Learned estimates of DFT results for known or invented materials (not simulated directly)

compound & space group & functional & result \\
\hline
ZnTiAgSiS$_{4}$(110) & I$\bar{4}$ & ML-r2SCAN meta-GGA & E$_{ad}$ of O using r²SCAN -1.10 eV \\
AlInAu$_{6}$Sr$_{2}$ & C2/m & ML-r2SCAN meta-GGA & ΔE$_{f}$ -0.57 eV atom⁻¹ \\